Compound, Space group, System, Functional, Barrier height for migration [eV]
Na2CaHfTe4, P2/m, "Hf migration by the interstitial mechanism, charge: 1, path: the easiest", ML-r2SCAN on a learned potential's paths, 1.11
Nb3O4N2, I4/mcm, "O migration by the vacancy mechanism, path: the easiest", ML-r2SCAN on a learned potential's paths, 1.13
germanium, Fd3̄m, "germanium vacancy (V_Ge) diffusion, path: the easiest", ML-r2SCAN on a learned potential's paths, 0.37
Cu1 La3 S7 Si1, P6₃, "copper diffusing interstitially, ion charge: 1, path: the easiest", ML-r2SCAN+rVV10 on a learned potential's paths, 0.25
Ba1 Hf4 O24 P6, R3̄, "oxygen vacancy (V_O) diffusion, ion charge: -2, path: the easiest", ML-HSE06 on a learned potential's paths, 0.90
Hf1 O3 Zn1, R3̄, "oxygen vacancy (V_O) diffusion, ion charge: -2, path: the easiest", ML-HSE06 on a learned potential's paths, 0.73
Pb4HfSn3O12, I4mm, "Pb migration by the interstitial mechanism, charge: 2, path: the easiest", ML-HSE06 on a learned potential's paths, 0.18
Co2 Cu9 Eu1, P6/mmm, "copper diffusing interstitially, path: the easiest", ML-r2SCAN on a learned potential's paths, 0.25
Hg1 Li2 Se4 Sn1, Pmn2₁, "lithium vacancy (V_Li) diffusion, path: the easiest", ML-r2SCAN+rVV10 on a learned potential's paths, 0.61
Al1 Co1 Mg1 O4, Imma, "aluminum vacancy (V_Al) diffusion, ion charge: 2, path: the easiest", ML-r2SCAN on a learned potential's paths, 1.47
La6 Pd2 Pt1, Fmmm, "lanthanum vacancy (V_La) diffusion, path: the easiest", ML-r2SCAN on a learned potential's paths, 0.53
zinc aluminum telluride, I4̄, "zinc diffusing interstitially, ion charge: 2, path: the easiest", ML-r2SCAN+rVV10 on a learned potential's paths, 0.73
Ag1 Ga1 Ge1 Se3, I4/mmm, "silver diffusing interstitially, ion charge: 1, path: the easiest", ML-r2SCAN+rVV10 on a learned potential's paths, 0.17
Ce1 Si3, I4/mmm, "silicon vacancy (V_Si) diffusion, path: the easiest", ML-r2SCAN on a learned potential's paths, 0.50
BaS, Fm-3m, "S migration by the vacancy mechanism, charge: -2, path: the easiest", ML-HSE06 on a learned potential's paths, 1.51
O7 Pd1 Y3, Cmcm, "yttrium vacancy (V_Y) diffusion, ion charge: 3, path: the easiest", ML-HSE06 on a learned potential's paths, 1.84
Bi1 Te4 Tl5, C2/m, "bismuth vacancy (V_Bi) diffusion, ion charge: 1, path: the easiest", ML-HSE06 on a learned potential's paths, 1.52
Ba1 F8 Hf1 In2, P2/m, "fluorine vacancy (V_F) diffusion, ion charge: -1, path: the easiest", ML-HSE06 on a learned potential's paths, 0.28
Co2 O7 Ti2, Fd3̄m, "titanium diffusing interstitially, ion charge: 3, path: the easiest", ML-HSE06 on a learned potential's paths, 1.60
ordered In₀.₂₅Ga₀.₇₅N, Cm, "indium vacancy (V_In) diffusion, ion charge: 3, path: the easiest", ML-r2SCAN on a learned potential's paths, 1.23
Al1 Na1 Se2, I4₁/acd, "sodium vacancy (V_Na) diffusion, ion charge: 1, path: the easiest", ML-r2SCAN on a learned potential's paths, 0.29
cesium tetrathioarsenate, I4̄2m, "cesium vacancy (V_Cs) diffusion, ion charge: 1, path: the easiest", ML-HSE06 on a learned potential's paths, 0.34
Se4 V5, I4/m, "selenium vacancy (v_Se) diffusion, path: the easiest", ML-r2SCAN on a learned potential's paths, 1.67
ordered Mg₀.₁₂₅Zn₀.₈₇₅Te, F4̄3m, "tellurium diffusing interstitially, path: the easiest", ML-r2SCAN+rVV10 on a learned potential's paths, 0.15
Mo15Se19, R-3c, "Se migration by the interstitial mechanism, path: the easiest", ML-r2SCAN on a learned potential's paths, 0.66
Ga2 In1 O9 Y3, R3̄c, "oxygen vacancy (V_O) diffusion, ion charge: -2, path: the easiest", ML-HSE06 on a learned potential's paths, 0.53
Ca2 Ge4 Mg1 Rh4, Cmcm, "calcium vacancy (V_Ca) diffusion, path: the easiest", ML-r2SCAN on a learned potential's paths, 1.42
N4 Tl2 U1, I4/mmm, "thallium diffusing interstitially, ion charge: 1, path: the easiest", ML-HSE06 on a learned potential's paths, 0.52
Be2 P3 Sb1 Si2, C2, "beryllium diffusing interstitially, ion charge: 2, path: the easiest", ML-r2SCAN on a learned potential's paths, 0.42
Hf3SnO8, P-1, "O migration by the vacancy mechanism, charge: -2, path: the easiest", ML-r2SCAN on a learned potential's paths, 0.89
Lu1 Ni4 Sn1, F4̄3m, "tin diffusing interstitially, path: the easiest", ML-r2SCAN on a learned potential's paths, 0.50
C₁₈H₁₄ClNO₄, P1̄, "oxygen vacancy (V_O) diffusion, ion charge: -2, path: the easiest", ML-r2SCAN on a learned potential's paths, 1.07